Values estimated by a neural network for known or invented materials (not first-principles results)

We ran ML-HSE06 on TiMnCd2N4 (P-1) and found that its estimated band gap Eg is 1.0 eV.
When MnGaIn₂ (F-43m) is calculated with ML-r2SCAN, the estimated band gap Eg is 0.0 eV.